Estimated by a model fitted to DFT

- Pm-3m YZn(111) on Im-3m K(111): ML-estimated r²SCAN+rVV10 ideal work of separation (W_sep) 0.9 J/m^2
- Pt (110) grown on CoSn2 (101): ML-estimated r²SCAN+rVV10 ideal work of separation (W_sep) 3.47 J/m^2
- PtCoO2 (0001) grown on hexagonal NbN (10-10): ML-estimated r²SCAN+rVV10 ideal work of separation (W_sep) 4.39 J/m^2
- VH2 (110) grown on AlB2-type YSi2 (10-11): ML-estimated r²SCAN+rVV10 ideal work of separation (W_sep) 1.89 J/m^2
- Fe3Al (100) grown on Ba3As2O8 (0001): ML-estimated r²SCAN+rVV10 (remark: this method failed a lab check: work of separation) ideal work of separation (W_sep) 0.58 J/m^2
- Ta3B2 (110) grown on CaCl2 (110): ML-estimated r²SCAN+rVV10 (remark: this method failed a lab check: work of separation) ideal work of separation (W_sep) 1.01 J/m^2
- LaMg (100) grown on Pt2Si (112): ML-estimated r²SCAN+rVV10 ideal work of separation (W_sep) 3.18 J/m^2
- DyH2 (110) grown on InAs (110): ML-estimated r²SCAN+rVV10 (remark: this method failed a lab check: work of separation) ideal work of separation (W_sep) 1.15 J/m^2
- PdAs2 (110) grown on Ni3Sn4 (001): ML-estimated r²SCAN+rVV10 ideal work of separation (W_sep) 1.7 J/m^2
- Ti3AlN (110) grown on Pt2Si (101): ML-estimated r²SCAN+rVV10 ideal work of separation (W_sep) 4.18 J/m^2
- Bi2TeO6 (010) grown on Xe (111): ML-estimated r²SCAN+rVV10 ideal work of separation (W_sep) 0.17 J/m^2
- LuRh2 (110) grown on MnPt (110): ML-estimated r²SCAN+rVV10 ideal work of separation (W_sep) 3.77 J/m^2
- P4/nmm WO3(001) on F-43m ZnS(100): ML-estimated r²SCAN+rVV10 ideal work of separation (W_sep) 1.1 J/m^2
- Fm-3m SnTe(110) on Fm-3m CaF2(110): ML-estimated r²SCAN+rVV10 ideal work of separation (W_sep) 0.33 J/m^2
- C2/m Ni3Sn4(001) on Fm-3m GdSb(100): ML-estimated r²SCAN+rVV10 ideal work of separation (W_sep) 1.49 J/m^2
- Pbcn FeAl3Si2(001) on F-43m ZrCoBi(110): ML-estimated r²SCAN+rVV10 (remark: this method failed a lab check: work of separation) ideal work of separation (W_sep) 2.61 J/m^2
- CoPt (100) grown on LaGaO3 (001): ML-estimated r²SCAN+rVV10 (remark: this method failed a lab check: work of separation) ideal work of separation (W_sep) 2.04 J/m^2
- P63/mmc Hf3Al3C5(0001) on P4bm Ba2TiSi2O8(100): ML-estimated r²SCAN+rVV10 (remark: this method failed a lab check: work of separation) ideal work of separation (W_sep) 1.43 J/m^2
- Ni2In3 (0001) grown on CrB (010): ML-estimated r²SCAN+rVV10 ideal work of separation (W_sep) 2.89 J/m^2
- Nb2GaC (0001) grown on ThN (100): ML-estimated r²SCAN+rVV10 ideal work of separation (W_sep) 2.79 J/m^2
- NiSi2 (110) grown on Al (110): ML-estimated r²SCAN+rVV10 ideal work of separation (W_sep) 2.12 J/m^2
- TiAl-ended Ti3AlC (111) (antiperovskite type)–Ce (001) interface: ML-estimated r²SCAN+rVV10 (remark: this method has passed no lab check, and failed one on pairs that react) separation work 2.79 J/m^2
- LiPd (10-10) grown on GaAs (110): ML-estimated r²SCAN+rVV10 (remark: this method failed a lab check: work of separation) ideal work of separation (W_sep) 1.94 J/m^2
- Cmcm ZrSi(010) on Im-3m K(100): ML-estimated r²SCAN+rVV10 ideal work of separation (W_sep) 0.99 J/m^2
- I4/mcm TiSb2(110) on P63mc Ru7B3(10-10): ML-estimated r²SCAN+rVV10 ideal work of separation (W_sep) 3.52 J/m^2
- HfIr3 (100) grown on AlB2-type YSi2 (10-11): ML-estimated r²SCAN+rVV10 ideal work of separation (W_sep) 4.81 J/m^2
- Pm-3m ThTe(110) on I-43d Th3Sb4(110): ML-estimated r²SCAN+rVV10 (remark: this method failed a lab check: work of separation) ideal work of separation (W_sep) 1.36 J/m^2
- P63/mmc CuS(0001) on Pm-3n Nb3Pt(111): ML-estimated r²SCAN+rVV10 ideal work of separation (W_sep) 4.1 J/m^2
- PdTe (10-10) grown on ZrTe3 (001): ML-estimated r²SCAN+rVV10 ideal work of separation (W_sep) 0.31 J/m^2
- SmRh (100) grown on PdGe (111): ML-estimated r²SCAN+rVV10 ideal work of separation (W_sep) 3.56 J/m^2
- ThRh3 (100) grown on ScPt3 (100): ML-estimated r²SCAN+rVV10 ideal work of separation (W_sep) 5.41 J/m^2
- Pm-3m Ni3Si(111) on P6/mmm ZrB2(0001): ML-estimated r²SCAN+rVV10 ideal work of separation (W_sep) 4.97 J/m^2